Estimates for ideal, clean interfaces

Formula & Theory & Remark & Interfacial work of separation [J/m2] \\
\hline
tantalum diboride (10$\bar{1}$1) on a TiRu(110) substrate & estimated r²SCAN+rVV10 & - & 4.64 \\
HoMg(110) on a lithium bromide (100) substrate & estimated r²SCAN+rVV10 & this method failed a lab check: work of separation & 0.42 \\
tantalum nitride (10$\bar{1}$1) (P$\bar{6}$2m) on a TiRe(110) substrate & estimated r²SCAN+rVV10 & - & 4.29 \\
Zr$_2$InN(0001) on a hafnium nitride (100) substrate & estimated r²SCAN+rVV10 & - & 2.35 \\
P63/mmc Mg(10-11) on P42/ncm AuI(001) & estimated r²SCAN+rVV10 & this method failed a lab check: work of separation & 0.28 \\
zirconium monotelluride (10$\bar{1}$1) on a lutetium tantalate (010) substrate & estimated r²SCAN+rVV10 & this method failed a lab check: work of separation & 1.4 \\
tin(100) on a Co$_2$FeGa(100) substrate & estimated r²SCAN+rVV10 & - & 2.92 \\
Pt$_2$Si$_3$(10$\bar{1}$0) on a magnesium selenide (100) substrate & estimated r²SCAN+rVV10 & this method failed a lab check: work of separation & 0.64 \\
Pa-3 CuS2(110) on P63/mmc PtSb(10-10) & estimated r²SCAN+rVV10 & - & 0.73 \\
FeAl$_3$Si$_2$(001) on a vanadium(100) substrate & estimated r²SCAN+rVV10 & - & 4.45 \\
film of vanadium(110) on rhodium silicide (110) (FeSi type) & estimated r²SCAN+rVV10 & this method has passed no lab check, and failed one on pairs that react & 4.34 \\
film of cerium(111) on Nb-terminated niobium diboride (0001) (aluminium diboride type) & estimated r²SCAN+rVV10 & this method has passed no lab check, and failed one on pairs that react & 3.48 \\